Mg2Ta2O7 (space group C2/m), (11-1) surface, from the bulk band edges
functional: ML-DFT-HSE06
ionization energy: 9.24 eV

Pt₆AgCu₂Ca₆ (space group P-4)
functional: ML-DFT-r2SCAN
shear modulus G: 31.9 GPa

Cd₀.₃₇₅Hg₀.₆₂₅S–In₀.₅Ga₀.₅As₀.₈₁₂₅P₀.₀₆₂₅Sb₀.₁₂₅ heterointerface grown on InP(001)
functional: ML-HSE06 with spin–orbit coupling
remark: this method failed a lab check
electron barrier from Hg₀.₆₂₅Cd₀.₃₇₅S into In₀.₅Ga₀.₅As₀.₈₁₂₅P₀.₀₆₂₅Sb₀.₁₂₅: 0.51 eV

amorphous Nb60Mn40 oxynitride with 36% N
functional: ML-DFT-r2SCAN
remark: a learned potential made the glass
static relative permittivity ε_r: 25.4

erbium dititanate pyrochlore
functional: ML-DFT-HSE06
optical permittivity ε_opt: 4.89

amorphous SiBWOx (Si:B:W = 54:33:13)
functional: ML-r²SCAN+rVV10
remark: a learned potential made the glass
mass density: 2.77 g cm⁻³

MoNbAs₂S₄ (space group P2₁/c)
functional: ML-DFT-r2SCAN
bulk modulus K: 35.6 GPa

a-ZrO₂ with a crystalline NbW overlayer
functional: ML-DFT-r2SCAN
remark: a learned potential made the glass; this method failed a lab check
effective work function (EWF): 3.79 eV